Machine-learning estimates, not calculations

According to ML-predicted DFT-HSE06, Sb on Ge's site next to interstitial Be in α-quartz GeO2 (P3121) has an E_bind for neutral pair from neutral constituents (energy cost of separating the pair) of 1.2 eV.
According to estimated DFT-HSE06, a Sn substitutional on Zr adjacent to a Hf substitutional on Zr in monoclinic zirconia (P21/c) has an E_bind for (Hf_{Zr}–Sn_{Zr})⁰ formed from Hf_{Zr}⁰ + Sn_{Zr}⁰ (energy cost of separating the pair) of 0 eV.
According to estimated DFT-HSE06, a Si substitutional on Ga adjacent to an Al substitutional on Ga in CuAu-I ordered In0.5Ga0.5As (P-4m2) (chemically ordered alloy) has an E_bind for (Al_{Ga}–Si_{Ga})¹⁺ formed from Al_{Ga}⁰ + Si_{Ga}¹⁺ (energy cost of separating the pair) of -0.03 eV.
At the ML-DFT-HSE06 level, a Zn substitutional on In adjacent to a S substitutional on O in c-indium oxide shows an E_bind for (S_{O}–Zn_{In})³⁺ formed from S_{O}⁴⁺ + Zn_{In}¹⁻ (energy cost of separating the pair) of 2.93 eV.
At the ML-predicted DFT-HSE06 level, Si on Hf's site next to interstitial Co in monoclinic HfO2 (P21/c) shows an E_bind for (Si_{Hf}–Co_{i})¹⁻ formed from Si_{Hf}¹⁻ + Co_{i}⁰ (energy cost of separating the pair) of 1.38 eV.
According to surrogate DFT-HSE06, a C substitutional on Si adjacent to an Ag substitutional on Si in zinc-blende Si0.5Ge0.5 (chemically ordered alloy) has an E_bind for (Ag_{Si}–C_{Si})²⁻ formed from Ag_{Si}²⁻ + C_{Si}⁰ (energy cost of separating the pair) of 0.34 eV.
At the ML-DFT-HSE06 level, F on O's site next to Na on Al's site in theta-Al2O3 (C2/m) shows an E_bind for (F_{O}–Na_{Al})¹⁻ formed from F_{O}¹⁺ + Na_{Al}²⁻ (energy cost of separating the pair) of 2.04 eV.
At the ML-DFT-HSE06 level, a S substitutional on O adjacent to an In substitutional on Hf in ordered Hf0.5Zr0.5O2 (Pc) (chemically ordered alloy) shows an E_bind for (In_{Hf}–S_{O})¹⁻ formed from In_{Hf}¹⁻ + S_{O}⁰ (energy cost of separating the pair) of 0.47 eV.
According to ML-predicted DFT-HSE06, a H interstitial defect adjacent to a Cr interstitial defect in ZB indium phosphide has an E_bind for neutral pair from neutral constituents (energy cost of separating the pair) of 0.83 eV.
According to surrogate DFT-HSE06, Ba on Hf's site next to Sb on Si's site in HfSiO4 (I41/amd) has an E_bind for (Ba_{Hf}–Sb_{Si})²⁺ formed from Ba_{Hf}¹⁺ + Sb_{Si}¹⁺ (energy cost of separating the pair) of -0.07 eV.
At the ML-estimated DFT-HSE06 level, a K interstitial defect adjacent to a S substitutional on O in anatase titanium dioxide shows an E_bind for (S_{O}–K_{i})³⁺ formed from S_{O}²⁺ + K_{i}¹⁺ (energy cost of separating the pair) of -0.15 eV.
According to ML-DFT-HSE06, a N interstitial defect adjacent to a H interstitial defect in zinc-blende aluminum arsenide has an E_bind for Fermi level at the valence band maximum (energy cost of separating the pair) of 0.45 eV.
According to estimated DFT-HSE06, a Sb substitutional on W adjacent to a Ni substitutional on W in 2H-tungsten diselenide has an E_bind for Fermi level at the valence band maximum (energy cost of separating the pair) of 0.1 eV.
According to ML-estimated DFT-HSE06, Hf on Si's site next to S on O's site in α-quartz SiO2 (P3221) has an E_bind for Fermi level at the conduction band minimum (energy cost of separating the pair) of 1.11 eV.
According to surrogate DFT-HSE06, a Ca substitutional on La adjacent to a Be substitutional on La in A-type lanthanum oxide has an E_bind for (Be_{La}–Ca_{La})³⁻ formed from Be_{La}²⁻ + Ca_{La}¹⁻ (energy cost of separating the pair) of -0.11 eV.
According to estimated DFT-HSE06, a K interstitial defect adjacent to a Mo substitutional on Zn in zincite (zinc oxide) has an E_bind for (Mo_{Zn}–K_{i})¹⁺ formed from Mo_{Zn}¹⁺ + K_{i}¹⁺ + e⁻ (energy cost of separating the pair) of -0.14 eV.
At the ML-predicted DFT-HSE06 level, a Ti substitutional on Sn adjacent to a Cu substitutional on Sn in cassiterite (tin dioxide) shows an E_bind for neutral pair from neutral constituents (energy cost of separating the pair) of 0.65 eV.
At the ML-estimated DFT-HSE06 level, Ga on Ge's site next to Te on Ge's site in diamond-cubic Ge (Fd-3m) shows an E_bind for (Ga_{Ge}–Te_{Ge})¹⁺ formed from Ga_{Ge}¹⁻ + Te_{Ge}²⁺ (energy cost of separating the pair) of 0.83 eV.
At the estimated DFT-HSE06 level, a Ni interstitial defect adjacent to a substitutional Ge impurity in c-silicon shows an E_bind for (Ge_{Si}–Ni_{i})⁰ formed from Ge_{Si}⁰ + Ni_{i}⁰ (energy cost of separating the pair) of -0.07 eV.
At the surrogate DFT-HSE06 level, a Ni interstitial defect adjacent to a Cl substitutional on C in β-silicon carbide shows an E_bind for neutral pair from neutral constituents (energy cost of separating the pair) of 0.51 eV.
At the ML-predicted DFT-HSE06 level, Au on C's site next to a vacancy of C in C (Fd-3m) shows an E_bind for neutral pair from neutral constituents (energy cost of separating the pair) of 7.98 eV.
According to ML-predicted DFT-HSE06, a Cu-site vacancy adjacent to a Fe substitutional on Cu in cuprite (cuprous oxide) has an E_bind for (Fe_{Cu}–V_{Cu})⁰ formed from Fe_{Cu}¹⁺ + V_{Cu}¹⁻ (energy cost of separating the pair) of 0.81 eV.
According to estimated DFT-HSE06, As on O's site next to Ni on Sc's site in cubic Sc2O3 (Ia-3) has an E_bind for (As_{O}–Ni_{Sc})²⁺ formed from As_{O}³⁺ + Ni_{Sc}¹⁻ (energy cost of separating the pair) of 3.04 eV.
At the surrogate DFT-HSE06 level, a C substitutional on O adjacent to a Ba substitutional on Ga in beta-gallium oxide (C2/m) shows an E_bind for (Ba_{Ga}–C_{O})⁰ formed from Ba_{Ga}¹⁻ + C_{O}¹⁺ (energy cost of separating the pair) of 1.34 eV.
At the surrogate DFT-HSE06 level, a Sr substitutional on B adjacent to a C substitutional on N in cubic boron nitride shows an E_bind for neutral pair from neutral constituents (energy cost of separating the pair) of 1.72 eV.
According to ML-predicted DFT-HSE06, a Cr interstitial defect adjacent to a Co interstitial defect in rhombohedral perovskite lanthanum aluminate has an E_bind for (Co_{i}–Cr_{i})¹⁻ formed from Co_{i}⁰ + Cr_{i}¹⁻ (energy cost of separating the pair) of 0.76 eV.
According to estimated DFT-HSE06, Si on Ga's site next to Y on Ga's site in zinc-blende GaSb (F-43m) has an E_bind for (Si_{Ga}–Y_{Ga})¹⁺ formed from Si_{Ga}¹⁺ + Y_{Ga}⁰ (energy cost of separating the pair) of 0.08 eV.
According to ML-predicted DFT-HSE06, Be on Al's site next to Sc on Al's site in wurtzite AlN (P63mc) has an E_bind for neutral pair from neutral constituents (energy cost of separating the pair) of 0.12 eV.
At the ML-DFT-HSE06 level, a Sc substitutional on Ga adjacent to a Lu substitutional on Ga in zinc-blende gallium phosphide (F-43m) shows an E_bind for (Lu_{Ga}–Sc_{Ga})⁰ formed from Lu_{Ga}⁰ + Sc_{Ga}⁰ (energy cost of separating the pair) of 0.01 eV.
According to ML-predicted DFT-HSE06, C on S's site next to Fe on Mo's site in 2H-MoS2 (P63/mmc) has an E_bind for (C_{S}–Fe_{Mo})⁰ formed from C_{S}⁰ + Fe_{Mo}⁰ (energy cost of separating the pair) of 0.13 eV.
At the ML-DFT-HSE06 level, a H interstitial defect adjacent to a Mn substitutional on B in cubic boron arsenide (F-43m) shows an E_bind for (Mn_{B}–H_{i})¹⁺ formed from Mn_{B}⁰ + H_{i}¹⁺ (energy cost of separating the pair) of 0.65 eV.
At the ML-DFT-HSE06 level, a N interstitial defect adjacent to a Sn substitutional on Ga in zinc-blende gallium arsenide shows an E_bind for (Sn_{Ga}–N_{i})¹⁺ formed from Sn_{Ga}¹⁺ + N_{i}⁰ (energy cost of separating the pair) of 0.1 eV.